{"formula": "monoclinic Ba3HfTa", "sg": "C2/m", "xc": "ML-r²SCAN", "K0 [GPa]": 15}
{"formula": "a-Hf0.8Ga0.2O1.9/Si heterojunction", "xc": "ML-r²SCAN with hybrid band edges", "remark": "a learned potential made the glass; this method failed a lab check", "conduction band discontinuity (insulator relative to the semiconductor) [eV]": 1.3}
{"formula": "Pd2Si", "sg": "Pnma", "case": "(210) surface", "xc": "ML-r²SCAN", "WF [eV]": 4.9}
{"formula": "orthorhombic Ba3ZnCu4", "sg": "Pmmn", "case": "(001) facet", "xc": "ML-r²SCAN", "WF [eV]": 2.2}
{"formula": "Cu2ZnSnO4", "sg": "Pmmm", "xc": "ML-DD-RSH-CAM with spin-orbit coupling", "predicted band gap Eg [eV]": 2.4}
{"formula": "hexagonal LiCuO2", "sg": "P6_3/m", "xc": "ML-r²SCAN+U", "K0 [GPa]": 55}
{"formula": "SiAlOxNy glass (Si:Al = 74:26, O:N = 78:22)", "xc": "ML-r²SCAN", "remark": "a learned potential made the glass", "static dielectric constant ε0": 5.7}
{"formula": "monolayer GaSe on Cu3Au(111)", "xc": "ML-r²SCAN+rVV10", "work of adhesion W_adh for rigid separation [J/m^2]": 0.6}